Estimates for ideal, clean interfaces

With ML-estimated r²SCAN+rVV10, we obtain for Pnnm chromium tetraboride (100)/Fm-3m indium monotelluride (100) a separation work of 2.59 J/m^2.

Calculations on P63/mmc AlTi4N3(0001) on Im-3m Fe(100) with ML-estimated r²SCAN+rVV10 yield a separation work of 5.02 J/m^2.